ML estimates for real and hypothetical materials:

Within ML-r²SCAN, CsHgAsO4 in P-1 is found to have a m_h* of 4.9 m0.
Within ML-r2SCAN+U, AgMnSnF5 in C2/c is found to have an effective mass of electrons of 0.95 m0.
monoclinic SrAgAl11 in C2/m was studied in ML-r²SCAN, where its compression modulus equals 77 GPa.
Within ML-HSE06 on a learned potential's paths, migration of the Sr interstitial in cubic strontium pyrotantalate in Fd-3m (ion charge: 2, path: the easiest) is found to have a migration barrier E_m of 1.43 eV.
the rhombohedral YBiTe3 (11-20) surface in R3m was studied in ML-RPBE, where its RPBE adsorption energy of C equals 4.14 eV.
Within ML-r2SCAN+rVV10, amorphous Hf0.55Y0.29Si0.16O1.855 (remark: a learned potential made the glass) is found to have a formation energy of -3.66 eV per atom.
Li3Au2F4 in P-3m1 was studied in ML-r2SCAN, quasi-harmonic to first order, where its mean linear thermal expansion coefficient at 300 K from r2SCAN equals 29.5 ppm/K.
Within ML-r²SCAN, LaH2 on BP(001) is found to have an energy per unit interface area of 0.00 J/m².
amorphous Si12Te88 was studied in ML-r2SCAN+D3 (remark: a learned potential made the glass), where its estimated band gap excluding tail states equals 0.97 eV.
triclinic SrCa2Be7Cu2Sn2Te14 in P-1 was studied in ML-HSE, where its ion-clamped dielectric constant equals 8.6.
Within ML-r²SCAN, the orthorhombic ZnLa2O4 (001) surface in Pnma is found to have a valence band maximum below the vacuum level of 5.19 eV.
a NiSi2(110) contact to monolayer Bi2Se3 was studied in ML-r2SCAN+rVV10, where its unrelaxed work of separation W_sep equals 0.42 J/m².